{"formula": "ZnSe0.6875Te0.3125/In0.4375Ga0.5625As0.75Sb0.25 heterojunction on a (001) MgSe substrate", "xc": "ML-HSE06+SOC", "remark": "this method failed a lab check", "conduction band offset Ec(second layer) − Ec(first layer) [eV]": -0.59}
{"formula": "Al0.5625Ga0.4375Sb/In0.625Al0.375As heterojunction on a (001) InAs0.125P0.875 substrate", "xc": "ML-HSE06+SOC", "remark": "this method failed a lab check", "conduction band offset Ec(second layer) − Ec(first layer) [eV]": -0.61}
{"formula": "InAs0.375P0.3125Sb0.3125/In0.0625Al0.5625Ga0.375As0.4375Sb0.5625 on GaSb(001)", "xc": "ML-HSE06+SOC", "remark": "this method failed a lab check", "conduction band offset Ec(second layer) − Ec(first layer) [eV]": 0.82}
{"formula": "In0.125Ga0.875As0.6875P0.3125/Al0.3125Ga0.6875As0.8125Sb0.1875 heterojunction on a (110) GaAs substrate", "xc": "ML-HSE06+SOC", "remark": "this method failed a lab check", "conduction band offset Ec(second layer) − Ec(first layer) [eV]": 0.23}
{"formula": "Al0.625Ga0.375N/Mg0.375Zn0.625O on In0.125Al0.875N(10−10)", "xc": "ML-HSE06+SOC", "remark": "this method failed a lab check", "conduction band offset Ec(second layer) − Ec(first layer) [eV]": -0.62}
{"formula": "In0.1875Al0.3125Ga0.5N/In0.0625Al0.8125Ga0.125N heterojunction on a (10−10) GaN substrate", "xc": "ML-HSE06+SOC", "remark": "this method failed a lab check", "conduction band offset Ec(second layer) − Ec(first layer) [eV]": 0.82}
{"formula": "InAs/GaAs0.5625Sb0.4375 heterojunction on a (001) InP substrate", "xc": "ML-HSE06+SOC", "remark": "this method failed a lab check", "conduction band offset Ec(second layer) − Ec(first layer) [eV]": 0.58}
{"formula": "In0.5625Ga0.4375As/GaAs0.375Sb0.625 heterojunction on a (001) InP substrate", "xc": "ML-HSE06+SOC", "remark": "this method failed a lab check", "conduction band offset Ec(second layer) − Ec(first layer) [eV]": 0.55}
{"formula": "In0.8125Ga0.1875As0.4375P0.5625/AlP heterojunction on a (001) GaAs substrate", "xc": "ML-HSE06+SOC", "remark": "this method failed a lab check", "conduction band offset Ec(second layer) − Ec(first layer) [eV]": 0.01}
{"formula": "In0.0625Al0.875Ga0.0625N/ZnO heterojunction on a (10−10) GaN substrate", "xc": "ML-HSE06+SOC", "remark": "this method failed a lab check", "conduction band offset Ec(second layer) − Ec(first layer) [eV]": -1.10}
{"formula": "GaAs0.5P0.5/GaP heterojunction on a (001) Ge substrate", "xc": "ML-HSE06+SOC", "remark": "this method failed a lab check", "conduction band offset Ec(second layer) − Ec(first layer) [eV]": -0.26}
{"formula": "In0.4375Al0.5625As0.75Sb0.25/In0.25Al0.5625Ga0.1875As heterojunction on a (001) GaAs substrate", "xc": "ML-HSE06+SOC", "remark": "this method failed a lab check", "conduction band offset Ec(second layer) − Ec(first layer) [eV]": 0.15}